Surrogate-model predictions

formula & symmetry & system & method & result \\
\hline
InGaZnO4 & P2/m & Mg on the Zn site beside a Be atom occupying a Ga site, an ordered alloy & ML-predicted HSE06 & fixed-charge binding energy for Be_Ga(+1) + Mg_Zn(0) → Be_Ga–Mg_Zn(+1) 0.04 eV \\
zinc-blende InP & F-43m & complex of substitutional silver on the indium sublattice and arsenic replacing an indium atom & surrogate HSE06 & energy gain upon Ag_In(-1) + As_In(+2) → Ag_In–As_In(+1) 0.8 eV \\
β-Si3N4 & P63/m & Li on Si's site next to interstitial H & surrogate HSE06 & binding energy of the -1 complex 2.58 eV \\
α-Al2O3 & - & Cu_Al-Ti_Al complex & ML-estimated HSE06 & binding energy (positive if they attract) (Cu_Al(+1) + Ti_Al(+1) → Cu_Al–Ti_Al(+2)) -0.16 eV \\
cassiterite (SnO2) & - & Nb on Sn's site next to interstitial N & ML-predicted HSE06 & binding energy of the +2 complex 0.07 eV \\
cuprite Cu2O & - & single Si atom replacing O and B at a site normally held by Cu side by side & surrogate HSE06 & fixed-charge binding energy for B_Cu(+1) + Si_O(0) → B_Cu–Si_O(+1) 0.99 eV \\
zinc-blende GaAs & - & nearest-neighbour pair of Ga at an interstitial site and Zn occupying one Ga site & ML-HSE06 & binding energy (positive if they attract) (Zn_Ga(-1) + Ga_i(+3) → Zn_Ga–Ga_i(+2)) 1.44 eV \\
wurtzite GaN & - & nearest-neighbor pair of a vacant Ga site and Ag at a Ga site & ML-predicted HSE06 & binding energy of the pair in charge state -2 0.56 eV \\